Calculated results with some random noise added

According to approximate HSE06, the nearest-neighbour configuration of Bi occupying one Ge site and Al substituting for Ge in germanium has a binding energy (positive if they attract) (Fermi level at the valence band's top) of 0.71 eV.

According to approximate HSE06, the V_Zr-H_i complex in zircon (ZrSiO4) (remark: the host may rearrange around v_Zr–H_i(+2); a lower state of v_Zr–H_i(+2) may be missing; the host may rearrange around v_Zr–H_i(+1)) has a thermodynamic charge transition level (+2/+1) from the valence band of 0.93 eV.

According to approximate HSE06, the 1NN complex of one C atom in place of a host P atom with a single H interstitial in zinc-blende InP has a neutral-state association energy of 2.93 eV.

At the approximate HSE06 level, F at an O site in Hf0.5Zr0.5O2 in hafnia's polar orthorhombic form, with Hf and Zr in alternate (001) planes shows a ε(0/-1) referenced to the valence band edge of 5.51 eV.

According to approximate r2SCAN, the -1 state of interstitial Br in SiC (P63mc) (4H) has a migration barrier (within the (0 0 1) plane) of 0.93 eV.

According to approximate r2SCAN, Ta migration by the vacancy mechanism in NiSi2 (Fm-3m) (fluorite-type, on Ni's site, paired with a vacancy of Ni) (remark: In r2SCAN the search met a form with two or more host atoms on other elements' sites, 1.7 eV under the path's top) has a kinetic barrier to long-range diffusion (in all three dimensions) of 2.42 eV.

At the approximate HSE06 level, C occupying one N site paired with one C atom in place of a host N atom at nearest-neighbour distance in wurtzite AlN (P63mc) shows a transition level below conduction band (-1/-2) of 2.42 eV.

At the approximate r2SCAN level, C on the O site paired with a O vacancy in the 0 charge state in HfO2 (Pca21) (polar orthorhombic) shows a migration energy (along [0 0 1]) of 1.32 eV.

According to approximate HSE06, Mg occupying one Si site directly beside an extra O atom between lattice sites in beta-Si3N4 (P63/m) (remark: Mg_Si–O_i can rearrange into a lower defect; the host may rearrange around O_i(-2)) has a binding energy (positive if they attract) (Fermi level at mid-gap) of 0.08 eV.

At the approximate r2SCAN level, Au in interstitial configuration with charge +1 in rhombohedral LiTaO3 (remark: The r2SCAN search in 80 sites also met a path whose top is at only about 1.3 eV) shows a migration barrier (within the (0 0 1) plane) of 1.88 eV.

At the approximate HSE06 level, a complex of substitutional As on the Ga sublattice and Mg in place of one Ga atom in zinc-blende GaAs shows a binding energy (Fermi level at the conduction band's bottom) of -0.15 eV.

According to approximate HSE06, a complex of the Al_Si substitutional defect and Al at a site normally held by Si at nearest-neighbour separation in alpha-quartz SiO2 (P3221) has a neutral-state association energy of 0.33 eV.

At the approximate HSE06 level, the O_C-S_C complex in diamond (remark: O_C–S_C(-1) has rearranged away from the named sites; O_C–S_C(-2) has rearranged away from the named sites) shows a (-1/-2) level measured from the valence band maximum of 5.6 eV.

At the approximate HSE06 level, substitutional S on the N site and Li at a site normally held by Ga side by side in wurtzite GaN shows a transition level below conduction band (0/-1) of 2.64 eV.

At the approximate r2SCAN level, S migration by the interstitial mechanism in SrTiO3 (I4/mcm) (tetragonal, charge 0) shows a migration barrier (in all three dimensions) of 1.04 eV.

According to approximate r2SCAN, interstitial bromine diffusion in CdTe (F-43m) (zinc-blende, charge +1) has a migration barrier (in all three dimensions) of 0.56 eV.

According to approximate HSE06, Ga on Al's site next to Zr on Al's site in corundum (Al2O3) has a pair binding energy at total charge +1 of 0.27 eV.

According to approximate HSE06, the Al_B-Mg_B pair in bulk hexagonal BN (remark: Al_B–Mg_B(-1) is lower with its parts further apart) has a binding energy for Al_B(0) + Mg_B(-1) → Al_B–Mg_B(-1) of 0.85 eV.

According to approximate HSE06, the Ge_Ga-H_i complex in β-Ga2O3 has a binding energy for all-neutral constituents of 0.64 eV.

At the approximate HSE06 level, the V_Be defect with the H_i defect as its nearest neighbour in wurtzite BeO shows a transition level for -1/-3 relative to the VBM of 7.39 eV.

According to approximate HSE06, substitutional tungsten on the indium sublattice beside magnesium substituting for zinc in crystalline InGaZnO4, with Ga and Zn ordered in rows has an energy of the +2/+1 transition above the valence band top of 2.79 eV.

According to approximate HSE06, a nearest-neighbor pair of a H atom at an interstitial site and a vacant O site in orthorhombic Si2N2O (remark: the atom fills the vacancy) has a binding energy, neutral complex from neutral partners of 1.44 eV.

At the approximate HSE06 level, a nearest-neighbor pair of Zn at a Si site and Al replacing a Si atom in diamond cubic Si (Fd-3m) shows a charge-conserving binding energy for Al_Si(-1) + Zn_Si(0) → Al_Si–Zn_Si(-1) of 1.1 eV.

According to approximate r2SCAN, hydrogen migration by the interstitial mechanism in La2O3 (P-3m1) (hexagonal, charge +1) has a migration barrier (within the (0 0 1) plane) of 0.28 eV.

At the approximate r2SCAN level, interstitial S atoms, q = +2 in orthorhombic YF3 shows a diffusion barrier (along [0 1 0]) of 1.26 eV.

According to approximate HSE06, substitutional La on the Ca site paired with substitutional O on the F site at nearest-neighbour distance in fluorite CaF2 (remark: the host may rearrange around La_Ca–O_F(+2)) has a E(+2/+1) − E_VBM of 1.25 eV.

At the approximate HSE06 level, the Ag_Zn-Cl_S complex in zinc-blende ZnS (F-43m) shows a binding energy at E_F = mid-gap of 0.71 eV.

At the approximate HSE06 level, N at an O site beside Ca on the Zr site in baddeleyite (ZrO2) (remark: Ca_Zr–N_O(+5) may not be converged) shows a +5/+3 level, VBM-referenced of 0.7 eV.

At the approximate HSE06 level, B on Mg's site next to Ga on Mg's site in rock-salt MgO (remark: B_Mg–Ga_Mg(-3) has rearranged away from the named sites; the host may rearrange around B_Mg–Ga_Mg(-3); some electrons of B_Mg–Ga_Mg(-3) may be the host's own; some electrons of B_Mg(-2) may be the host's own) shows an energy released by the reaction B_Mg(-2) + Ga_Mg(-1) → B_Mg–Ga_Mg(-3) of 1.58 eV.

At the approximate HSE06 level, the Ca_Y-N_O pair in bixbyite Y2O3 shows an association energy for Ca_Y(-1) + N_O(+3) → Ca_Y–N_O(+2) of 1.35 eV.

According to approximate r2SCAN, mobile interstitial P with charge -1 in AlAs (zinc-blende) has a hopping barrier for long-range diffusion (in all three dimensions) of 0.72 eV.

At the approximate HSE06 level, Hf substituting for Al immediately neighbouring Si substituting for Al in rhombohedral LaAlO3 shows a binding energy with pair and constituents neutral of 0.24 eV.